{"formula": "Zn14ScGa3O20", "sg": "R-3, No. 148", "xc": "ML-r2SCAN meta-GGA", "crystallographic density Dx [g/cm³]": 5.72}
{"formula": "ordered Rb0.0625Na0.9375GaSe1.5S0.5", "sg": "P1, No. 1", "xc": "ML-HSE06 hybrid DFT", "crystallographic density Dx [g/cm³]": 3.64}